At the ML-DFT (r2SCAN) level, Co2TbSi2 [No. 139] shows an electrical resistivity times electron MFP of 15 ×10⁻¹⁶ Ω m².